Estimates from a network trained on simulations

ML-HSE gives orthorhombic NbIn3Te2S2 (space group Cmm2) an electronic polarisability of 42.8 Å³ per formula unit.

ML-r²SCAN gives orthorhombic Pr4O8PBr (space group Pmn21) an electronic polarisability of 26.9 Å³ per formula unit.